# Machine-learning estimates (not calculations)

ML-r2SCAN and r2SCAN+rVV10 run on Ca2Sb2O5 [P21/c] finished: low-frequency dielectric constant = 14.3
ML-r2SCAN run on Y6Al3Ga3CoAg [C2/m] finished: heat of formation = -0.55 eV atom⁻¹
ML-HSE06 run on Si2S3Se [I-4] finished: predicted E_g = 3.82 eV
ML-r2SCAN run on monoclinic Ca₂GePt₂(001) surface [C2/c, no. 15] finished: work function φ = 2.98 eV
ML-r2SCAN run on hexagonal AcCsS₂ [P6₃/mmc, no. 194], T = 300 K finished: κ_L (isotopically pure) = 2.56 W/m·K
ML-r2SCAN run on tin/H-terminated diamond(111) metal-semiconductor junction finished: interfacial energy = -0.52 J/m^2
ML-GW (G0W0@r2SCAN) run on Cs2PdIrO6 [P-3m1] finished: predicted E_g = 2.39 eV
ML-optB88-vdW run on tetragonal InLaSe₃ [P42₁2, no. 90] finished: predicted E_g = 1.10 eV
an ML model of a dielectric-dependent hybrid + SOC run on lead metastannate–Ba₀.₅Pb₀.₅HfO₃ heterointerface on Ca₀.₅Pb₀.₅Zr₀.₇₅Ti₀.₂₅O₃(001) (remark: this method failed a lab check) finished: conduction band offset E_c(second layer) − E_c(first layer) = 0.97 eV
ML-r2SCAN run on tetragonal AgGaO₂ [I4̄2d, no. 122], T = 300 K finished: κ_L (isotopically pure) = 0.93 W/m·K
ML-r2SCAN run on Ni5Cu7 [Cmmm] finished: predicted E_g = 0.00 eV
ML-r2SCAN run on hexagonal FeZn₂(101̄2) surface [P6₃/mmc, no. 194] finished: surface formation energy = 1.42 J/m^2